Properties predicted by machine learning for materials that may not exist (not calculations):

Ba2Ge2Bi in #69 by ML-DFT (r2SCAN) -> interband part of Im ε(ω) at a photon energy of 5 eV 6.8
Sr2MnVSn2Ge2Rh2 in P-1 by ML-DFT (r2SCAN) -> interband part of Im ε(ω) at a photon energy of 5 eV 7.1
LaIn4GaSbPd7 in #129 by ML-DFT (r2SCAN) -> interband part of Im ε(ω) at a photon energy of 5 eV 7.0
Co2InNb2 in #139 by ML-DFT (r2SCAN) -> interband part of Im ε(ω) at a photon energy of 5 eV 11
La3TiIn in #63 by ML-DFT (r2SCAN) -> interband part of Im ε(ω) at a photon energy of 5 eV 5.0
Ba4Y6Mg5ScIn3 in #129 by ML-DFT (r2SCAN) -> interband part of Im ε(ω) at a photon energy of 5 eV 4.0
Zr9Sc12Mn3Ni3Sn5 in #160 by ML-DFT (r2SCAN) -> interband part of Im ε(ω) at a photon energy of 5 eV 8.4
CaLa2Al3Ag3 in P4/m by ML-DFT (r2SCAN) -> interband part of Im ε(ω) at a photon energy of 5 eV 5.8
Zr3VCo8 in R3m by ML-DFT (r2SCAN) -> interband part of Im ε(ω) at a photon energy of 5 eV 9
SrLaPtAu in #38 by ML-DFT (r2SCAN) -> interband part of Im ε(ω) at a photon energy of 5 eV 6.2
Yb3Lu2AsPd8Au9 in #139 by ML-DFT (r2SCAN) -> interband part of Im ε(ω) at a photon energy of 5 eV 6.1
V2PdCo in #38 by ML-DFT (r2SCAN) -> interband part of Im ε(ω) at a photon energy of 5 eV 8.3